ML estimates for real and hypothetical materials (not calculations):

monoclinic ZrSiSn<sub>2</sub>O<sub>6</sub> (P2<sub>1</sub>/c); ML-r²SCAN+U; hole mass 1.25 m_e
rhombohedral Y<sub>2</sub>H<sub>4</sub>Se (R-3m); ML-DFT-r2SCAN; hole mass 0.229 m_e
orthorhombic C<sub>6</sub>H<sub>8</sub>ClCuN<sub>2</sub> (Imm2); ML-r²SCAN+rVV10; hole mass 7.2 m_e
triclinic Li<sub>4</sub>ZrMoW<sub>2</sub>O<sub>12</sub> (P1); ML-r²SCAN+U; hole mass 4.9 m_e
monoclinic CuH<sub>20</sub>C<sub>13</sub>S<sub>2</sub>N<sub>9</sub> (C2); ML-r²SCAN+rVV10; hole mass 10.7 m_e
monoclinic Zn<sub>2</sub>(BO<sub>3</sub>)(OH) (P2<sub>1</sub>); ML-r²SCAN+rVV10; hole mass 4.0 m_e
tetragonal Sr<sub>4</sub>Ca<sub>11</sub>TiO<sub>16</sub> (I4/mmm); ML-DFT-r2SCAN; hole mass 13.0 m_e
RbNpF6 (R-3m); ML-DFT-r2SCAN; hole mass 37 m_e
cubic Mg<sub>6</sub>PtO<sub>8</sub> (Fm-3m); ML-DFT-r2SCAN; hole mass 2.67 m_e
rhombohedral LiNbCl<sub>6</sub> (lithium hexachloroniobate) (R-3m); ML-r²SCAN+rVV10; hole mass 2.01 m_e
tetragonal ZnIrTaO<sub>6</sub> (P4<sub>2</sub>nm); ML-DFT-r2SCAN; hole mass 4.3 m_e
orthorhombic Tl<sub>2</sub>HfS<sub>5</sub> (Imm2); ML-DFT-r2SCAN; hole mass 0.81 m_e
hexagonal Na<sub>2</sub>PrZn<sub>8</sub>P<sub>7</sub> (P-62c); ML-DFT-r2SCAN; hole mass 0.59 m_e
triclinic Tl<sub>6</sub>TeSI<sub>4</sub>Br<sub>4</sub> (P1); ML-r²SCAN+rVV10; hole mass 1.35 m_e
CsTlCdI4 (P21/m); ML-r²SCAN+rVV10; hole mass 1.20 m_e
orthorhombic CaLaCuS<sub>2</sub>Se (Cmcm); ML-r²SCAN+rVV10; hole mass 1.62 m_e
rhombohedral RbRuBr<sub>6</sub> (R-3); ML-r²SCAN+rVV10; hole mass 2.01 m_e
Ba2CaCo3F18 (P1); ML-DFT-r2SCAN; hole mass 24.2 m_e
monoclinic Sb<sub>2</sub>SiSe<sub>5</sub> (C2/m); ML-r²SCAN, averaged at 300 K, over all directions; mean hole mass 0.68 mₑ
monoclinic Sr<sub>3</sub>LaTi<sub>3</sub>CoO<sub>9</sub> (P2/c); ML-r²SCAN+U; hole mass 2.59 m_e
monoclinic SmMoO<sub>4</sub>Br (C2/m); ML-r²SCAN+rVV10; hole mass 1.17 m_e
triclinic C<sub>14</sub>H<sub>30</sub>PdN<sub>8</sub>O<sub>2</sub>S<sub>2</sub> (P-1); ML-r²SCAN+rVV10; hole mass 12.4 m_e
orthorhombic PtTeSe<sub>4</sub> (Pmn2<sub>1</sub>); ML-r²SCAN+rVV10; hole mass 0.64 m_e
RbLi4NbO5 (P-1); ML-DFT-r2SCAN; hole mass 4.0 m_e